Estimates, from a fitted model

For each compound: ML-estimated bandgap [eV]; ML-estimated Young's modulus [GPa]; ML-estimated Debye temperature [K]; ML-estimated compression modulus [GPa]
Cu1.81Ag0.19CdSnSe4 is 0.9, 55, 220, 58
Cs2In2S5 is 2.9, 28.4, 160, 21.0
BiI0.1Br0.9 is 0.31, 19.0, 110, 19.5
KNaCr0.95Nb0.05O4 is 2.5, 37.8, 320, 31.2
CsBr0.97I0.03 is 6.9, 20.7, 140, 15.6
Li3AlAs2 (lithium aluminum arsenide) is 1.9, 87, 420, 44.4
Tb4InAsS9 is 2.2, 80, 280, 66
Ca2YSbS6 is 1.8, 63, 300, 51
Ta3Nb6VO25 is 3.2, 151, 430, 124
CuCo1.2Sn0.8S4 (copper cobalt tin sulfide) is 0.67, 91, 330, 86
EuAl0.01In1.99As2 is 0.10, 74, 230, 52
TiFe1.98Ni0.02Si is 0.36, 359, 670, 214
In2Te0.4S0.6Se2 is 1.7, 31.1, 170, 23.2
K2In3CuTe6 (potassium indium copper telluride) is 1.2, 29.4, 150, 21.1
SrCs4(BO3)2 is 4.4, 36.3, 200, 38.1
Pr3Si2Se8Br [C2/c] is 2.2, 59, 220, 47.0
Zn0.9Sn0.1O (zinc tin oxide) is 3.2, 110, 400, 129
In5As3S3 is 1.2, 43.7, 200, 38.6
Al1.85Fe0.15O3 (aluminum iron oxide) is 4.5, 319, 880, 225
SrBi0.99Tm0.01O5P [P-1] is 3.8, 88, 320, 66
Cs3Ag9(PS4)4 is 2.7, 31.2, 190, 32.0
Mn0.9Zn0.1Sb2S4 is 1.3, 31.4, 200, 27.0
K0.01Rb1.99PtI6 (potassium rubidium platinum iodide) is 1.3, 16.2, 110, 14.5
La2Ge4Se9 is 1.5, 49.0, 210, 39.6
BiCu2.2Mn4.8O12 is 0.9, 185, 470, 176
TlSb2Se6 is 1.0, 33.5, 160, 28.8
OsSeS is 1.5, 289, 400, 194
ZnTl2SiS4 is 2.7, 35.5, 180, 30.0
Tl4Bi8Sn5Se24 is 0.60, 41.9, 160, 34.7
Cd0.99Ga0.01Se (cadmium gallium selenide) [P6_3mc] is 1.8, 41.8, 180, 53
Rb2OsI6 (rubidium osmium iodide) [Fm-3m] is 1.2, 14.6, 98, 13.1
Rb3Er3P4O16 is 6.7, 84, 370, 63